formula & symmetry & case & functional & lattice thermal conductivity κL [W/mK] \\
\hline
TlCu3O2 & I4/mmm & at 300 K & ML-r2SCAN+U & 0.99 \\
Dy2S3 & P21/m & at 300 K & ML-DFT (r2SCAN) & 3.07 \\